Estimated by a model fitted to DFT

{"formula": "diamond cubic Si", "case": "Se_Si-Cu_i pair", "xc": "ML-predicted HSE06", "remark": "shallow levels aren't counted", "thermodynamic +2/+1 level above the valence band [eV]": 0.11}
{"formula": "monoclinic HfO2", "case": "complex of carbon in place of one hafnium atom and calcium substituting for hafnium", "xc": "ML-HSE06", "remark": "shallow levels aren't counted", "thermodynamic -2/-4 level above the valence band [eV]": 4.68}
{"formula": "4H-SiC", "case": "Cl substituting for C as a nearest neighbour of one Al atom in place of a host Si atom", "xc": "ML-HSE06", "remark": "shallow levels aren't counted", "transition level above valence band (+2/+1) [eV]": 2.24}
{"formula": "2H-AlN", "case": "Ca at a site normally held by Al and Sc on the Al sublattice on neighbouring sites", "xc": "surrogate HSE06", "remark": "shallow levels aren't counted", "transition level above valence band (+1/0) [eV]": 0.51}
{"formula": "wurtzite ZnO", "sg": "P63mc", "case": "F on the O sublattice and an interstitial N atom on neighbouring sites", "xc": "estimated HSE06", "remark": "shallow levels aren't counted", "position of the +2/+1 level above the VBM [eV]": 0.36}
{"formula": "quartz (SiO2)", "sg": "P3221", "case": "Cr_i interstitial next to a potassium atom at an interstitial site", "xc": "surrogate HSE06", "remark": "shallow levels aren't counted", "ε(0/-1) referenced to the valence band edge [eV]": 6.81}
{"formula": "quartz-type GeO2", "case": "titanium at a germanium site next to interstitial beryllium", "xc": "surrogate HSE06", "remark": "shallow levels aren't counted", "+2/0 thermodynamic level (from VBM) [eV]": 4.41}
{"formula": "crystalline InGaZnO4, with Ga and Zn ordered in rows", "case": "nearest-neighbor pair of Ba on the Ga site and Ba on the Ga site", "xc": "surrogate HSE06", "remark": "shallow levels aren't counted", "0/-1 thermodynamic level (from VBM) [eV]": 1.28}
{"formula": "wurtzite GaN", "case": "tin replacing a gallium atom next to an extra, interstitial beryllium atom", "xc": "ML-estimated HSE06", "remark": "shallow levels aren't counted", "position of the +3/+1 level above the VBM [eV]": 2.64}
{"formula": "bixbyite In2O3", "case": "Ca on the In sublattice adjacent to one Cl atom in an interstitial position", "xc": "ML-HSE06", "remark": "shallow levels aren't counted", "ε(+1/0) referenced to the valence band edge [eV]": 0.41}
{"formula": "Hf0.5Zr0.5O2 in hafnia's polar orthorhombic form, with Hf and Zr in alternate (001) planes", "case": "nitrogen replacing an oxygen atom paired with interstitial chromium", "xc": "ML-predicted HSE06", "remark": "shallow levels aren't counted", "E(+3/+2) − E_VBM [eV]": 1.68}
{"formula": "β-Si3N4", "sg": "P63/m", "case": "first-neighbour pair formed by Si at an interstitial site and the La-on-Si substitution", "xc": "ML-HSE06", "remark": "shallow levels aren't counted", "0/-1 level, VBM-referenced [eV]": 3.93}
{"formula": "α-Al2O3", "case": "Sn substituting for Al as a nearest neighbour of a single Al vacancy", "xc": "ML-HSE06", "remark": "shallow levels aren't counted", "position of the +1/0 level above the VBM [eV]": 1.12}